The Ba–Mn exchange defect in MnBa2Se3 (C2/c) (charge: 0) was studied in ML-r2SCAN+U, where its antisite pair formation energy (nearby sites) equals 2.69 eV.